Properties predicted by machine learning for materials that may not exist (not first-principles results)

Calculations on the scandium uranium titanium carbide ScU2Ti9C12 (I4_1/amd) with ML-r2SCAN yield a high-frequency edge of the phonon DOS of 768 cm^-1.